Estimates, from a fitted model

Columns: ML-estimated bulk modulus [GPa]; ML-estimated enthalpy of formation [eV/atom]; ML-estimated Debye temperature θ_D [K]; ML-estimated volume per atom [Å³]; ML-estimated melting point [K]
KMg$_3$: 21, 0.02, 297, 31, 742
Mg$_3$Si$_2$Se$_7$: 49, -1.06, 266, 23, 1216
SrSn$_6$: 44, -0.30, 181, 28, 684
Ca$_{0.7}$Ba$_{0.3}$WO$_4$: 74, -2.79, 313, 14.0, 1659
F$_3$Li$_3$MoO$_3$: 51, -2.65, 426, 10.8, 910
CeRhAl$_4$P$_2$: 100, -0.88, 388, 18.2, 1661
BeAs$_3$: 61, -0.19, 349, 19.2, 1125
Nb$_2$TlC: 170, -0.37, 342, 15.8, 1988